Estimates for ideal, clean interfaces

Compound & Theory & Remark & Work of separation [J/m²] \\
\hline
tetragonal Nb$_5$Si$_3$(100) on fcc Pt(100) & ML-predicted r2SCAN+rVV10 & - & 5.67 \\
WC-type ZrTe(10$\bar{1}$1) on trigonal Ge$_2$As$_2$Te$_5$(0001) & ML-predicted r2SCAN+rVV10 & this method failed a lab check: work of separation & 1.62 \\
cubic PtAl(111) on hexagonal InGaO$_3$(0001) & ML-predicted r2SCAN+rVV10 & this method failed a lab check: work of separation & 2.46 \\
cubic Mo$_3$Si(110) on hexagonal Tc(10$\bar{1}$1) & ML-predicted r2SCAN+rVV10 & - & 5.37 \\
cubic ZrMo$_2$(110) on monoclinic LaTaO$_4$(100) & ML-predicted r2SCAN+rVV10 & this method failed a lab check: work of separation & 2 \\
rhombohedral Sb(01$\bar{1}$5) on cubic AuZn(100) & ML-predicted r2SCAN+rVV10 & - & 1.18 \\
trigonal Ti$_2$O(01$\bar{1}$1) on orthorhombic NbB(010) & ML-predicted r2SCAN+rVV10 & - & 3.42 \\
orthorhombic InSbS$_3$(001) on rhombohedral ZnPdF$_6$(01$\bar{1}$2) & ML-predicted r2SCAN+rVV10 & - & 0.31 \\
cubic PtAl(110) on cubic KBr(110) & ML-predicted r2SCAN+rVV10 & this method failed a lab check: work of separation & 0.71 \\
cubic NbC(100) on bcc Ra(100) & ML-predicted r2SCAN+rVV10 & - & 0.99 \\
cubic HfW$_2$(111) on pyrite-type RuTe$_2$(111) & ML-predicted r2SCAN+rVV10 & this method failed a lab check: work of separation & 3.77 \\
rhombohedral Al$_4$C$_3$(0001) on orthorhombic LaGaO$_3$(110) & ML-predicted r2SCAN+rVV10 & - & 1.2 \\
D022 NbGa$_3$(001) on antiperovskite K$_3$AuO(100) & ML-predicted r2SCAN+rVV10 & this method failed a lab check: work of separation & 0.79 \\
Pt(001) deposited on Y$_2$SiO$_5$($\bar{1}$11) & ML-predicted r2SCAN+rVV10 & this method failed a lab check: a work of adhesion's change between two substrates & 1.56 \\
I41/amd YSi2(001) on Pnma Sb2Se3(100) & ML-predicted r2SCAN+rVV10 & this method failed a lab check: work of separation & 0.52 \\
L12 Ni$_3$Si(111) on rhombohedral PdCoO$_2$(01$\bar{1}$5) & ML-predicted r2SCAN+rVV10 & - & 2.77 \\